Approximate values from a learned model:

compound; symmetry; case; method; remark; result
amorphous Ta59Si41 oxide; -; -; ML-r²SCAN; a learned potential made the glass; zero-frequency dielectric constant 10.3
HgLu₂S₄; Fd3̄m, cubic; S_Lu defect, growth conditions giving the lowest defect formation energy; ML-r²SCAN with HSE06 band edges; further charges may be stable; energy of defect formation with the Fermi level at the gap centre 2.36 eV
Cd₂FO₄Th; C2/c, monoclinic; -; ML-r²SCAN; -; E_f -2.45 eV atom⁻¹
CaGa₃NaP₄; P222₁, orthorhombic; -; ML-HSEsol; -; estimated bandgap 1.37 eV
Ac₃Ca₂Cl₄O₁₁Ta; P6̄2c, hexagonal; -; ML-r²SCAN+rVV10; -; G-modulus 38.0 GPa
Al₅B₄BaGaO₁₇Pb; Iba2, orthorhombic; -; ML-r²SCAN; -; static k value 9.4
bilayer CuTe₂Br; -; -; ML-r²SCAN+rVV10; this method failed a lab check; ideal work of separation 0.314 J m-2
Sr2ZnZr7; P4mm; -; ML-GGA-PBEsol; -; resistivity ρ at 300 K 74 μΩ-cm
C₁₁H₉F₂N₃O₂; P2₁, monoclinic; -; ML-r²SCAN+rVV10; -; effective mass of a hole (m*h) 9.9 m₀
Mn₈Ta; I4/mmm, tetragonal; -; ML-r²SCAN; -; plasma frequency 2.73 eV
P-6m2 InSe(0001) on I-42d CuInSe2(101); -; -; ML-r²SCAN+rVV10 with HSE06 band edges; -; valence-band edge of InSe above that of CuInSe₂ -0.05 eV
interface of MgSe with ZnSe on Ge(110); -; -; ML-HSE06+SOC; this method failed a lab check; conduction-band edge of ZnSe above that of MgSe -0.41 eV
a-SiO₂/(Ac,Ga)Ox/a-HfO₂ (Ac:Ga = 50:50 in the interlayer); -; -; ML-r²SCAN; "a learned potential made the glass; this method failed a lab check; the HfO2 is largely crystalline"; shift in threshold voltage -0.366 V
Au₂Na₂SSe; Amm2, orthorhombic; -; ML-r²SCAN+rVV10; -; effective mass of a hole (m*h) 0.74 m₀
amorphous Ga62Ta38 oxide; -; -; ML-r²SCAN+rVV10; a learned potential made the glass; Young modulus 93 GPa
TaN/CdZnTe₂(110); -; -; ML-r²SCAN; -; areal energy density of the interface -0.25 J m-2